Surrogate-model predictions for possibly hypothetical materials (not simulated directly):

Xe(110) [Fm-3m] on top of BiVO4(010) [C2/c] was studied in ML-r2SCAN+rVV10 (remark: this method failed a lab check), where its work of separation per unit area equals 0.18 J/m².
FeF2(101) [P42/mnm] on top of Ge(100) [Fd-3m] was studied in ML-r2SCAN+rVV10 (remark: this method failed a lab check), where its work of separation per unit area equals 1.00 J/m².
Within ML-r2SCAN+rVV10, LaOBr(001) [P4/nmm] on top of Ca4As2O(001) [I4/mmm], lattice match 2 (remark: this method failed a lab check) is found to have a work of separation per unit area of 0.34 J/m².
BaO(100) [Fm-3m] on top of LaH2(111) [Fm-3m] was studied in ML-r2SCAN+rVV10 (remark: this method failed a lab check), where its work of separation per unit area equals 0.73 J/m².
Pm-3m RuAl(100) on Fm-3m YH2(111) was studied in ML-r2SCAN+rVV10 (remark: this method failed a lab check), where its work of separation per unit area equals 3.68 J/m².
Within ML-r2SCAN+rVV10, CaCd2As2(10-11) [P-3m1] on top of KN3(001) [I4/mcm] (remark: this method failed a lab check) is found to have a work of separation per unit area of 0.41 J/m².
P-4m2 InGaAs2(100) [zincblende (110)] on P63/mmc Ru(10-10) was studied in ML-r2SCAN+rVV10 (remark: this method failed a lab check), where its work of separation per unit area equals 3.01 J/m².
Within ML-r2SCAN+rVV10, ZnS(110) [F-43m] on top of Bi2In4S9(100) [P21/m] (remark: this method failed a lab check) is found to have a work of separation per unit area of 0.35 J/m².
P-43m Cu3NbS4(110) on I41/amd HfSiO4(110), fit 2 was studied in ML-r2SCAN+rVV10 (remark: this method failed a lab check), where its work of separation per unit area equals 0.62 J/m².
Sn(100) [I41/amd] on top of NbIr3(111) [Pm-3m] was studied in ML-r2SCAN+rVV10 (remark: this method failed a lab check), where its work of separation per unit area equals 3.04 J/m².
PdS(101) [P42/m] on top of MnF2(100) [P42/mnm] was studied in ML-r2SCAN+rVV10 (remark: this method failed a lab check), where its work of separation per unit area equals 0.59 J/m².
Zn3P2(001) [P42/nmc] on top of InGaP2(001) [P-4m2] [zincblende (100)] was studied in ML-r2SCAN+rVV10 (remark: this method failed a lab check), where its work of separation per unit area equals 1.35 J/m².
SrTiO3(100) [Pm-3m] on top of ZnAl2O4(110) [Fd-3m] was studied in ML-r2SCAN+rVV10 (remark: this method failed a lab check), where its work of separation per unit area equals 1.69 J/m².
Within ML-r2SCAN+rVV10, MgB2(10-10) [P6/mmm] on top of SrMg2Bi2(0001) [P-3m1] (remark: this method failed a lab check) is found to have a work of separation per unit area of 1.69 J/m².
LaCuO2(01-12) [R-3m] on top of SnO2(100) [P42/mnm] was studied in ML-r2SCAN+rVV10 (remark: this method failed a lab check), where its work of separation per unit area equals 1.09 J/m².
Pt(111) [Fm-3m] on top of LaNi2(100) [Fd-3m] was studied in ML-r2SCAN+rVV10 (remark: this method failed a lab check), where its work of separation per unit area equals 4.05 J/m².